Task: estimate the ML-r2SCAN+rVV10 result for the defect chalcopyrite ZnIn₂Te₄(001)/hexagonal Si₃N₄(10-10) interface.
Answer: interfacial dipole shift -1.04 eV

Task: estimate the ML-r2SCAN+rVV10 result for the tetragonal Sn(101)/trigonal SnS₂(0001) interface.
Answer: interfacial dipole shift -1.20 eV

Task: estimate the ML-r2SCAN+rVV10 result for the tetragonal GeO₂(100)/cubic CsF(100) interface, coincidence cell 2.
Answer: interfacial dipole shift 0.69 eV

Task: estimate the ML-r2SCAN+rVV10 result for the cubic YZn(111)/rhombohedral GeSb₂Te₄(0001) interface.
Answer: interfacial dipole shift -1.64 eV

Q: What does ML-r2SCAN+rVV10 give for the tetragonal Sr₃SiO₅(101)/hexagonal MoSe₂(0001) interface?
A: The interfacial dipole shift is -0.40 eV.

Q: What does ML-r2SCAN+rVV10 give for the cubic ScAs(100)/rock-salt MgO(100) interface?
A: The interfacial dipole shift is 1.25 eV.

Q: What does ML-r2SCAN+rVV10 give for the orthorhombic IrSi(010)/hexagonal ZnO(10-10) interface?
A: The interfacial dipole shift is 0.37 eV.

Task: estimate the ML-r2SCAN+rVV10 result for the trigonal Ag₂BaS₂(0001)/rock-salt LiF(100) interface.
Answer: interfacial dipole shift 0.60 eV

Task: estimate the ML-r2SCAN+rVV10 result for the tetragonal Cu₂ZnGeS₄(110)/palmierite-type Sr₃V₂O₈(0001) interface.
Answer: interfacial dipole shift 2.37 eV

Task: estimate the ML-r2SCAN+rVV10 result for the mullite-type Bi₂Al₄O₉(100)/tetragonal LaOF(100) interface, coincidence cell 3.
Answer: interfacial dipole shift 0.31 eV

Task: estimate the ML-r2SCAN+rVV10 result for the TaN(10-11) [P-6m2]/zinc-blende BeTe(100) interface.
Answer: interfacial dipole shift -0.55 eV

Q: What does ML-r2SCAN+rVV10 give for the rhombohedral CuAlO₂(01-12)/hexagonal BN(0001) interface, coincidence cell 2?
A: The interfacial dipole shift is 0.33 eV.

Q: What does ML-r2SCAN+rVV10 give for the cubic LuNiSb(110)/rhombohedral SrCN₂(01-12) interface?
A: The interfacial dipole shift is 1.74 eV.

Q: What does ML-r2SCAN+rVV10 give for P63/mmc Ti3Al(0001) on F-43m GaN(111)A?
A: The interfacial dipole shift is -1.29 eV.

Task: estimate the ML-r2SCAN+rVV10 result for Fm-3m ScN(100) on Pm-3m BaZrO3(100), fit 4.
Answer: interfacial dipole shift 0.01 eV

Task: estimate the ML-r2SCAN+rVV10 result for the α-B₆O(01-12)/rhombohedral Cs₂O(0001) interface.
Answer: interfacial dipole shift 3.06 eV

Task: estimate the ML-r2SCAN+rVV10 result for the tetragonal Na₂HgO₂(001)/hexagonal MoTe₂(0001) interface.
Answer: interfacial dipole shift -0.60 eV

Q: What does ML-r2SCAN+rVV10 give for the tetragonal YB₄(100)/hexagonal WS₂(0001) interface?
A: The interfacial dipole shift is -0.73 eV.

Q: What does ML-r2SCAN+rVV10 give for Pbam PbZrO3(001) on Fd-3m Si(100)?
A: The interfacial dipole shift is -1.97 eV.

Task: estimate the ML-r2SCAN+rVV10 result for Pnma Ru4Si3(001) on R-3m YOF(0001).
Answer: interfacial dipole shift 0.83 eV

Q: What does ML-r2SCAN+rVV10 give for Pnnm FeAs2(001) on Fm-3m MgTe(100)?
A: The interfacial dipole shift is 0.83 eV.

Q: What does ML-r2SCAN+rVV10 give for the cubic BaO(100)/antifluorite Mg₂Si(111) interface?
A: The interfacial dipole shift is -2.22 eV.

Task: estimate the ML-r2SCAN+rVV10 result for the orthorhombic V₃B₄(110)/rhombohedral CsICl₂(12-32) interface.
Answer: interfacial dipole shift -0.69 eV

Task: estimate the ML-r2SCAN+rVV10 result for Ia-3 Lu2O3(100) on Aea2 Si2CN4(100).
Answer: interfacial dipole shift -1.24 eV